Approximate values from a learned model for known or invented materials (not simulated directly)

When amorphous Se0.48Ge0.31Bi0.21 is calculated with ML-r2SCAN with HSE06's shift (remark: a learned potential made the glass; this method failed a lab check), the estimated Tauc-plot optical bandgap is 1.01 eV.
When the junction between Si and ZnSe0.9375Te0.0625, coherently strained to (110)-oriented Si is calculated with ML-HSE06 + SOC (remark: this method failed a lab check), the valence band offset (Si relative to ZnSe0.9375Te0.0625) is 0.35 eV.